Estimated by a model fitted to DFT

[ML-r2SCAN+rVV10] tetragonal Ca3BN3(110) with an orthorhombic PdF4(100) overlayer: work of separation = 4.92 J m-2
[ML-r2SCAN+rVV10] tetragonal ZnGa2Te4(100) with a defect chalcopyrite ZnIn2Se4(100) overlayer: work of separation = 0.83 J m-2
[ML-r2SCAN+rVV10] rhombohedral Ni3Se2(11-20) with a hexagonal Mg(0001) overlayer: work of separation = 2.38 J m-2
[ML-r2SCAN+rVV10] rhombohedral Sr2NBr(0001) with an orthorhombic Pd3S(001) overlayer (remark: this method failed a lab check: work of separation): work of separation = 0.54 J m-2
[ML-r2SCAN+rVV10] Pnma YAlO3(001) on Ama2 Sr2SnS4(100): work of separation = 0.63 J m-2
[ML-r2SCAN+rVV10] rhombohedral Sb(01-15) with a hexagonal TaSi2(10-11) overlayer: work of separation = 1.47 J m-2
[ML-r2SCAN+rVV10] Pmmn RuB2(001) on Fd-3m Si(100) (remark: this method failed a lab check: work of separation): work of separation = 3.22 J m-2
[ML-r2SCAN+rVV10] tetragonal FePd(001) with a hexagonal LaZn5(0001) overlayer: work of separation = 3.42 J m-2
[ML-r2SCAN+rVV10] hexagonal Zr(0001) with a cubic DyH2(111) overlayer: work of separation = 2.23 J m-2
[ML-r2SCAN+rVV10] tetragonal AlInAs2(001) [zincblende (100)] with a cubic KTaO3(100) overlayer: work of separation = 0.77 J m-2
[ML-r2SCAN+rVV10] tetragonal Sn(101) with a tetragonal NbAs(101) overlayer: work of separation = 1.74 J m-2
[ML-r2SCAN+rVV10] rhombohedral BaTiF6(11-20) with a hexagonal SrCuAs(0001) overlayer: work of separation = 0.84 J m-2
[ML-r2SCAN+rVV10] cubic MgAu(110) with a rhombohedral B13C2(01-12) overlayer: work of separation = 2.36 J m-2
[ML-r2SCAN+rVV10] orthorhombic MoP2(021) with a bcc Na(110) overlayer: work of separation = 1.22 J m-2
[ML-r2SCAN+rVV10] tetragonal Cu2HgGeS4(001) with a rock-salt GdSb(100) overlayer (remark: this method failed a lab check: work of separation): work of separation = 1.02 J m-2
[ML-r2SCAN+rVV10] hexagonal Hf(0001) with a fcc Pt(110) overlayer: work of separation = 6.6 J m-2